Machine-learning estimates, not calculations

estimated r2SCAN meta-GGA run on germanium dioxide (P3121, #152), diffusion of interstitial Bi, α-quartz, charge state +1 finished: migration barrier = 0.79 eV
surrogate r2SCAN meta-GGA run on silicon carbide (F-43m, #216), migration of the O_Si–V_Si pair, 3C, charge state 0 finished: migration barrier = 6.73 eV
ML-r2SCAN meta-GGA run on zirconia (P42/nmc, #137), diffusion of interstitial Ta, tetragonal, charge state +5 finished: migration barrier = 3.07 eV
estimated HSE06 hybrid DFT run on LiTaO3 (R3c), H migration by the interstitial mechanism, rhombohedral, charge -1 finished: migration barrier = 0.77 eV
ML-estimated r2SCAN meta-GGA run on TaN (P-6m2), I migration by the vacancy mechanism, WC-type, on N's site, paired with a vacancy of N finished: migration barrier = 5.08 eV
ML-r2SCAN meta-GGA run on cobalt (P63/mmc, #194), migration of the Br_Co–V_Co pair, hcp finished: migration barrier = 0.87 eV
ML-estimated r2SCAN meta-GGA run on scandium oxide (Ia-3, #206), diffusion of interstitial Mn, bixbyite, charge state 0 finished: migration barrier = 0.91 eV
surrogate r2SCAN meta-GGA run on Si (Fd-3m), Pt migration by the vacancy mechanism, diamond-cubic, on Si's site, paired with a vacancy of Si, charge -1 finished: migration barrier = 1.34 eV
ML-estimated r2SCAN meta-GGA run on zinc telluride, diffusion of interstitial Ta, charge state +2 finished: migration barrier = 1.45 eV
ML-predicted r2SCAN meta-GGA run on titanium dioxide (I41/amd, #141), diffusion of interstitial F, anatase, charge state -1 finished: migration barrier = 0.55 eV
estimated HSE06 hybrid DFT run on Ge (Fd-3m), Nb migration by the interstitial mechanism, diamond-cubic, charge -1 finished: migration barrier = 1.58 eV
ML-r2SCAN meta-GGA run on CaF2 (Fm-3m), Pt migration by the interstitial mechanism, fluorite-type, charge +2 finished: migration barrier = 2.31 eV
ML-estimated r2SCAN meta-GGA run on tungsten disulfide (P63/mmc, #194), diffusion of interstitial Ge, bulk 2H, charge state 0 finished: migration barrier = 0.98 eV
ML-predicted r2SCAN meta-GGA run on hafnium oxide (Pca21, #29), diffusion of interstitial Cr, polar orthorhombic, charge state +2 finished: migration barrier = 2.63 eV
ML-r2SCAN meta-GGA run on zinc oxide, diffusion of interstitial Ru, charge state +1 finished: migration barrier = 0.86 eV
estimated HSE06 hybrid DFT run on lanthanum aluminate (R-3c, #167), diffusion of interstitial Hf, rhombohedral, charge state +4 finished: migration barrier = 2.71 eV
ML-estimated HSE06 hybrid DFT run on tungsten diselenide (P63/mmc, #194), diffusion of interstitial Sn, bulk 2H, charge state +2 finished: migration barrier = 1.54 eV
ML-r2SCAN meta-GGA run on NiSi2 (Fm-3m), Ge migration by the vacancy mechanism, fluorite-type, on Si's site, paired with a vacancy of Si finished: migration barrier = 1.59 eV
ML-r2SCAN meta-GGA run on zirconium silicate (I41/amd, #141), diffusion of interstitial C, zircon-type, charge state -2 finished: migration barrier = 1.29 eV
ML-estimated r2SCAN meta-GGA run on SnO2 (P42/mnm), vanadium migration by the interstitial mechanism, rutile, charge +5 finished: migration barrier = 0.64 eV
surrogate r2SCAN meta-GGA run on C (Fd-3m), As migration by the interstitial mechanism, diamond-cubic, charge +1 finished: migration barrier = 4.59 eV
estimated r2SCAN meta-GGA run on zinc selenide, migration of the C_Zn–V_Zn pair, charge state 0 finished: migration barrier = 2.38 eV
ML-estimated HSE06 hybrid DFT run on In2O3 (Ia-3), H migration by the interstitial mechanism, bixbyite, charge +1 finished: migration barrier = 0.89 eV
ML-estimated r2SCAN meta-GGA run on lanthanum oxide (P-3m1, #164), diffusion of interstitial As, hexagonal, charge state +5 finished: migration barrier = 1.99 eV